Estimated by a model fitted to DFT

wurtzite gallium(III) nitride, oxygen in an interstitial position complexed with a substitutional silicon impurity at the gallium site (O$_{\mathrm{i}}$–Si$_{\mathrm{Ga}}$) / estimated hybrid DFT (HSE06) (remark: shallow levels aren't counted) / charge-state transition level (+/−) under the CBM 0.92 eV